Estimates, from a fitted model

# ML-estimated fundamental gap [eV]; ML-estimated enthalpy of formation ΔH_f [eV atom⁻¹]
SmSr2NbO6: 3.86 -3.4
Cu0.588Ag0.147Ga0.71Ge0.285S2: 2.24 -0.66
Hg5I2O4: 2.14 -0.48
monoclinic AlAgTe2O8 (space group P2/c): 2.81 -1.5
CdBaGeS4: 3.31 -1.2
Rb0.16Cs1.84TiAg2S4: 2.42 -1.1
Y0.4La0.6O0.7H1.6: 2.76 -1.8
Rb2TeF6: 5.00 -2.6
Ba3GeO5: 4.39 -2.8
hexagonal Mo0.98Ru0.02Se2 (space group P63/mmc): 1.43 -0.79
NbAgZnS4: 1.55 -0.8
Al2NAs: 1.91 -0.9
Bi0.96Na0.04FeO3: 2.22 -1.5
Sm2MgMn2O8: 1.96 -2.9
Al0.75In0.25P: 2.40 -0.65
Rb2BeH4: 5.45 -0.35